Estimates for ideal, clean interfaces

compound & theory & work of separation [J/m²] \\
\hline
film of LaPd3 (100) (Pm-3m) on Zr3Al3C5 (0001) (P6_3/mmc) & surrogate r²SCAN+rVV10 & 3.71 \\
I4/mmm VNi3(101) on Pnma IrSi(011) & surrogate r²SCAN+rVV10 & 4.45 \\
film of BaZrO3 (100) (Pm-3m) on Sr2In2O5 (100) (Ima2) & surrogate r²SCAN+rVV10 & 1.76 \\
film of CaAg (010) (Cmcm) on Be (0001) (P6_3/mmc) & surrogate r²SCAN+rVV10 & 1.89 \\